ML estimates (not calculations):

ML-GW (G0W0 from r²SCAN) predicts that ZnP₂ in P2₁/c has an estimated E_g^dir (with SOC) of 1.59 eV. ML-r²SCAN+rVV10 predicts that Sr₄SnOTe in Cmcm has an estimated E_g^dir (with SOC) of 0.38 eV. ML-r²SCAN+rVV10 gives Li₂CaSnCl₈ in P1̄ an estimated E_g^dir (with SOC) of 2.77 eV. ML-r²SCAN gives YTa₄IO₁₅ in P1̄ an estimated E_g^dir (with SOC) of 2.83 eV. ML-r²SCAN gives Ag₂BaPa₂O₇ in I4/mmm an estimated E_g^dir (with SOC) of 2.30 eV. ML-r²SCAN gives NdCrOS₂ in C2/m (remark: 4f levels left out) an estimated E_g^dir (with SOC) of 1.00 eV. ML-r²SCAN+rVV10 predicts that Mg₂HgZnTe₄ in I4̄2m has an estimated E_g^dir (with SOC) of 1.32 eV. ML-HSE06 gives Cs₂ThI₂Br₂F₂ in Pm an estimated E_g^dir (with SOC) of 4.50 eV. ML-r²SCAN+rVV10 gives Cs3RbPb2Ge2 in P1 an estimated E_g^dir (with SOC) of 0.94 eV. ML-r²SCAN+rVV10 predicts that AgCoGeTe₄ in I4̄ has an estimated E_g^dir (with SOC) of 0.48 eV. ML-r²SCAN+rVV10 gives LiRbSnTeS2 in C2/m an estimated E_g^dir (with SOC) of 1.71 eV. ML-HSE06 gives Sr₄Ca₈Bi₃As₃I₆ in P3 an estimated E_g^dir (with SOC) of 1.46 eV. ML-r²SCAN gives Na2CaHgH6 in R3 an estimated E_g^dir (with SOC) of 2.90 eV. ML-r²SCAN+rVV10 gives Rb₂CdSnSe₄ in I4̄2m an estimated E_g^dir (with SOC) of 2.14 eV. ML-GW (G0W0 from r²SCAN) gives NaSr₃Be₃(AlO₃)₃F₄ in R3m an estimated E_g^dir (with SOC) of 7.83 eV. ML-HSE06 gives Li₄BNO₆ in C2 an estimated E_g^dir (with SOC) of 4.34 eV. ML-r²SCAN+rVV10 gives Tl2Pb2S3 in R-3m an estimated E_g^dir (with SOC) of 0.44 eV. ML-HSE06 predicts that RbGe₂Se₄ in P1̄ has an estimated E_g^dir (with SOC) of 2.26 eV. ML-r²SCAN+rVV10 predicts that Nd₃AsTe₃ in R3c (remark: 4f levels left out) has an estimated E_g^dir (with SOC) of 0.64 eV. ML-HSE06 gives FrAl4Sb3O14 in Pc an estimated E_g^dir (with SOC) of 4.48 eV. ML-HSE06 gives MgHgCl₂ in R3̄m an estimated E_g^dir (with SOC) of 2.69 eV. ML-HSE06 gives MgAl₃Ga₃Hg₂Te₆Se₆ in P1̄ an estimated E_g^dir (with SOC) of 1.80 eV. ML-HSE06 gives GeLuF₅ in I2₁2₁2₁ an estimated E_g^dir (with SOC) of 5.94 eV. ML-r²SCAN+rVV10 gives P₁₆H₁₄Cu₂I₂N₄S₂ in P2₁/c an estimated E_g^dir (with SOC) of 2.05 eV.